Machine-learning estimates, not calculations

estimated HSE06 predicts that a vacancy left by a missing Al atom and an interstitial O atom on neighbouring sites in alpha-Al2O3 [R-3c] (remark: shallow levels aren't counted) has a ε(+3/+2) referenced to the valence band edge of 0.22 eV. ML-predicted HSE06 gives Pd at a site normally held by Si directly beside the S-on-Si substitution in silicon (remark: shallow levels aren't counted) a transition level above valence band (+1/0) of 0.67 eV.